We used a machine-learned model to estimate what the named method would give for every value below; these are not calculations or measurements. Some random noise has been added.

Surrogate r2SCAN predicts the relaxed work of separation for B-ended HfB2(0001) (aluminium diboride structure) covered first with 1.3e15 B atoms per square centimetre and then with Ru(0001) (remark: not checked against measurements) to be about 3.5 J/m2.
For AgMg(110) in contact with GaN(10-10) (wurtzite structure) across an interface containing a sheet density of 8.1e14 S atoms per cm² (remark: this method failed its lab check), the surrogate r2SCAN+rVV10 relaxed work of separation is 0.75 J/m².
The value we adopt for the surrogate r2SCAN+rVV10 work of adhesion (energy per area to part the interface into relaxed surfaces, leaving the impurity where the energy is lower) of a film of In(101) on LiF(001) (rock salt structure) with F at a coverage of 0.83 ML at the interface (remark: this method failed a lab check: a work of adhesion's change between two substrates) is 0.4 J/m2.
Modelling Ir(111) bonded to β-YF3-type YF3(111) with O at 6.7 atoms per nm² in between (remark: not checked against measurements) with surrogate r2SCAN, one finds that the work of separation is about 0.17 J/m2.
Within the surrogate r2SCAN approximation, the relaxed work of adhesion for the RuAl(110)/LaAlO3(10-14) (rhombohedral perovskite structure) interface with 2.5e14 atoms/cm² of H (remark: not checked against measurements) takes the value about 1.5 J/m2.
Next is the Ca(001)-on-ScB2(10-11) (aluminium diboride structure) interface carrying F at a dose of 9.6e14 cm^-2 (remark: not checked against measurements), where surrogate r2SCAN puts the relaxed work of separation at 1.20 J/m².
Property: relaxed separation work (lower of the values for leaving the impurity on the film or on the substrate); system: the Au(111)/VC(001) (rock salt structure) interface after the addition of O at a dose of 2.3e14 cm^-2 (remark: not checked against measurements); surrogate r2SCAN value: 0.15 J/m².
The value we adopt for the surrogate r2SCAN+rVV10 relaxed work of separation of the Sn(100)-on-Mo5Si3(101) (W5Si3 structure) interface carrying Ti impurities at 4.8e14 cm⁻² (remark: this method has passed no lab check, and failed one on pairs that react) is about 2.68 J/m².
Applied to the interface between TiAl(101) and polar orthorhombic hafnia-type HfO2(110) containing 6.2e14 H atoms per square centimetre (remark: not checked against measurements), surrogate r2SCAN gives the relaxed film-substrate work of separation as about 1.18 J/m2.
Method: surrogate r2SCAN+rVV10; property: relaxed interfacial work of separation; structure: La(111)/TaB(111) (CrB structure) with 8.8 H atoms per square nanometre between film and substrate (remark: this method has passed no lab check, and failed one on pairs that react); value: 2.85 J/m2.
Here the relaxed work of adhesion for a layer of Ru(0001) on a substrate of rhombohedral perovskite-type LaAlO3(10-10) with a sheet density of 7.9e14 S atoms per cm² sandwiched between them (remark: not checked against measurements) is given by surrogate r2SCAN as 0.11 J/m2.
